Machine-learning estimates for known or invented materials.

RbLi3Se2 (space group C2/m), (201) surface | ML-r²SCAN+rVV10 | ionization energy 3.8 eV
Ga2 O6 Se1(1 1 -1) slab (space group C2) | ML-r2SCAN | ionization energy 8.0 eV
Fr1 K2 O4 V1(2 1 1) slab (space group I-42m) | ML-r²SCAN+U | ionization energy 4.2 eV
C10H12O4(1 1 0) slab (space group P2_1/c) | ML-r2SCAN | ionization energy 5.8 eV
Li1 O6 P2 Sb1(0001) slab (space group P-31c) | ML-r²SCAN+rVV10 | ionization energy 5.9 eV
In2 K3 S6 Tl1(1 3 1) slab (space group C2/m) | ML-r2SCAN | ionization energy 5.1 eV
Co1 Fe2 O6 Tc1(0001) slab (space group R3) | ML-r²SCAN+U | ionization energy 4.8 eV
Bi2 O2 S3 Sn1(1 1 4) slab (space group Pnma) | ML-r²SCAN+rVV10 | ionization energy 5.7 eV